CsSrF3 (space group R3c)
functional: ML-r2SCAN shifted to the HSE06 gap
estimated energy difference ΔE (absorption onset minus band gap): 0.11 eV

P6/mmm AlB2(10-11) on R-3m Ca2PI(10-14)
functional: ML-r2SCAN+rVV10
shortest interatomic distance across the interface: 2.2 Å